Surrogate-model predictions for real and hypothetical materials.

| formula | method | remark | result |
|---|---|---|---|
| Al0.125Ga0.875As0.375P0.625/Al0.5In0.5P, coherently strained to (110)-oriented Ge | ML-HSE06 + spin-orbit coupling | this method failed a lab check | CBO (In0.5Al0.5P relative to Al0.125Ga0.875As0.375P0.625) -0.11 eV |
| GaP0.875As0.125/Al0.3125In0.6875P, coherently strained to (001)-oriented GaP | ML-HSE06 + spin-orbit coupling | this method failed a lab check | CBO (In0.6875Al0.3125P relative to GaAs0.125P0.875) -0.32 eV |
| Al0.875Ga0.125P0.6875Sb0.3125/GaP0.9375As0.0625, coherently strained to (110)-oriented GaAs | ML-HSE06 + spin-orbit coupling | this method failed a lab check | CBO (GaAs0.0625P0.9375 relative to Al0.875Ga0.125P0.6875Sb0.3125) 0.17 eV |
| InP/In0.8125Al0.1875As on Al0.0625Ga0.9375Sb(001) | ML-HSE06 + spin-orbit coupling | this method failed a lab check | CBO (In0.8125Al0.1875As relative to InP) -0.22 eV |
| GaP/GaP0.5As0.5, coherently strained to (110)-oriented GaAs0.625P0.375 | ML-HSE06 + spin-orbit coupling | this method failed a lab check | CBO (GaAs0.5P0.5 relative to GaP) 0.12 eV |
| GaAs/In0.0625Al0.9375As0.3125P0.6875, coherently strained to (001)-oriented GaAs | ML-HSE06 + spin-orbit coupling | this method failed a lab check | CBO (In0.0625Al0.9375As0.3125P0.6875 relative to GaAs) -0.15 eV |
| Al0.75In0.25As/ZnTe0.25Se0.75, coherently strained to (001)-oriented ZnS | ML-HSE06 + spin-orbit coupling | this method failed a lab check | CBO (ZnSe0.75Te0.25 relative to In0.25Al0.75As) 0.27 eV |
| In0.75Ga0.25As0.1875P0.8125/InP0.9375As0.0625, coherently strained to (001)-oriented MgSe | ML-HSE06 + spin-orbit coupling | this method failed a lab check | CBO (InAs0.0625P0.9375 relative to In0.75Ga0.25As0.1875P0.8125) 0.01 eV |
| Mg0.0625Zn0.9375O/Ga0.1875Al0.8125N on GaN(0001) | ML-HSE06 + spin-orbit coupling | this method failed a lab check | CBO (Ga0.1875Al0.8125N relative to Mg0.0625Zn0.9375O) 1.28 eV |
| Ga0.375In0.625P/Ga0.6875In0.3125P, coherently strained to (001)-oriented GaAs | ML-HSE06 + spin-orbit coupling | this method failed a lab check | CBO (In0.3125Ga0.6875P relative to In0.625Ga0.375P) 0.22 eV |
| InP0.0625As0.9375/Al0.8125Ga0.1875As0.375Sb0.625, coherently strained to (110)-oriented Zn0.6875Cd0.3125Te | ML-HSE06 + spin-orbit coupling | this method failed a lab check | CBO (Al0.8125Ga0.1875As0.375Sb0.625 relative to InAs0.9375P0.0625) 1.24 eV |
| Ge/Ge0.40625Si0.59375, coherently strained to (001)-oriented GaAs | ML-HSE06 + spin-orbit coupling | this method failed a lab check | CBO (Si0.59375Ge0.40625 relative to Ge) -0.36 eV |
| Ga0.5Al0.5As/In0.625Al0.25Ga0.125As, coherently strained to (001)-oriented InP | ML-HSE06 + spin-orbit coupling | this method failed a lab check | CBO (In0.625Al0.25Ga0.125As relative to Al0.5Ga0.5As) -0.52 eV |
| GaSb0.75As0.25/MgTe0.25S0.75, coherently strained to (001)-oriented Zn0.625Cd0.375Se | ML-HSE06 + spin-orbit coupling | this method failed a lab check | CBO (MgS0.75Te0.25 relative to GaAs0.25Sb0.75) 0.36 eV |
| Al0.1875Ga0.8125As0.375Sb0.625/Al0.125In0.875P, coherently strained to (001)-oriented InP | ML-HSE06 + spin-orbit coupling | this method failed a lab check | CBO (In0.875Al0.125P relative to Al0.1875Ga0.8125As0.375Sb0.625) -0.23 eV |
| Ga0.1875Al0.8125Sb/AlP0.6875As0.3125, coherently strained to (110)-oriented InP | ML-HSE06 + spin-orbit coupling | this method failed a lab check | CBO (AlAs0.3125P0.6875 relative to Al0.8125Ga0.1875Sb) -0.29 eV |
| In0.3125Al0.5625Ga0.125Sb/In0.625Al0.375As on InAs(001) | ML-HSE06 + spin-orbit coupling | this method failed a lab check | CBO (In0.625Al0.375As relative to In0.3125Al0.5625Ga0.125Sb) -0.88 eV |
| GaAs/InAs, coherently strained to (001)-oriented GaAs | ML-HSE06 + spin-orbit coupling | this method failed a lab check | CBO (InAs relative to GaAs) -0.59 eV |
| Ga0.5Al0.5N/Ga0.8125In0.1875N, coherently strained to (0001)-oriented AlN | ML-HSE06 + spin-orbit coupling | this method failed a lab check | CBO (In0.1875Ga0.8125N relative to Al0.5Ga0.5N) -1.18 eV |
| In0.625Ga0.375As0.6875P0.3125/Al0.3125In0.6875As, coherently strained to (001)-oriented GaAs0.125Sb0.875 | ML-HSE06 + spin-orbit coupling | this method failed a lab check | CBO (In0.6875Al0.3125As relative to In0.625Ga0.375As0.6875P0.3125) 0.21 eV |
| In0.25Ga0.75P/Si0.96875Ge0.03125 on AlAs0.6875P0.3125(001) | ML-HSE06 + spin-orbit coupling | this method failed a lab check | CBO (Si0.96875Ge0.03125 relative to In0.25Ga0.75P) -0.77 eV |
| GaP0.8125As0.1875/AlSb0.25As0.75, coherently strained to (001)-oriented GaAs0.0625Sb0.9375 | ML-HSE06 + spin-orbit coupling | this method failed a lab check | CBO (AlAs0.75Sb0.25 relative to GaAs0.1875P0.8125) 0.50 eV |
| Ga0.6875In0.3125As/In0.1875Al0.8125As0.5Sb0.5, coherently strained to (001)-oriented GaAs0.5P0.5 | ML-HSE06 + spin-orbit coupling | this method failed a lab check | CBO (In0.1875Al0.8125As0.5Sb0.5 relative to In0.3125Ga0.6875As) 0.07 eV |
| Si0.125Ge0.875/GaAs0.75P0.125Sb0.125 on Si(001) | ML-HSE06 + spin-orbit coupling | this method failed a lab check | CBO (GaAs0.75P0.125Sb0.125 relative to Si0.125Ge0.875) 0.04 eV |
| Hg0.5Zn0.0625Mg0.4375S0.4375Te0.5625/InAs, coherently strained to (001)-oriented GaSb | ML-HSE06 + spin-orbit coupling | this method failed a lab check | CBO (InAs relative to Hg0.5Zn0.0625Mg0.4375S0.4375Te0.5625) -0.52 eV |
| Al0.375Ga0.625As0.1875Sb0.8125/In0.125Al0.875As0.125Sb0.875, coherently strained to (110)-oriented InAs | ML-HSE06 + spin-orbit coupling | this method failed a lab check | CBO (In0.125Al0.875As0.125Sb0.875 relative to Al0.375Ga0.625As0.1875Sb0.8125) 0.27 eV |
| Cd0.9375Zn0.0625Te/Cd0.6875Zn0.3125Te, coherently strained to (001)-oriented CdTe | ML-HSE06 + spin-orbit coupling | this method failed a lab check | CBO (Zn0.3125Cd0.6875Te relative to Zn0.0625Cd0.9375Te) 0.08 eV |
| Ga0.8125Al0.1875N/In0.1875Al0.625Ga0.1875N, coherently strained to (0001)-oriented GaN | ML-HSE06 + spin-orbit coupling | this method failed a lab check | CBO (In0.1875Al0.625Ga0.1875N relative to Al0.1875Ga0.8125N) -0.06 eV |
| Al0.5625Ga0.4375As0.4375P0.5625/GaP0.1875As0.8125, coherently strained to (001)-oriented GaAs | ML-HSE06 + spin-orbit coupling | this method failed a lab check | CBO (GaAs0.8125P0.1875 relative to Al0.5625Ga0.4375As0.4375P0.5625) 0.05 eV |
| In0.25Al0.0625Ga0.6875As/Zn0.6875Mg0.3125Se on AlAs(001) | ML-HSE06 + spin-orbit coupling | this method failed a lab check | CBO (Zn0.6875Mg0.3125Se relative to In0.25Al0.0625Ga0.6875As) 0.34 eV |
| Ga0.25Al0.75As/InP0.875As0.125, coherently strained to (001)-oriented In0.25Ga0.75As | ML-HSE06 + spin-orbit coupling | this method failed a lab check | CBO (InAs0.125P0.875 relative to Al0.75Ga0.25As) -0.50 eV |
| GaAs/In0.25Al0.6875Ga0.0625As on InP(001) | ML-HSE06 + spin-orbit coupling | this method failed a lab check | CBO (In0.25Al0.6875Ga0.0625As relative to GaAs) 0.55 eV |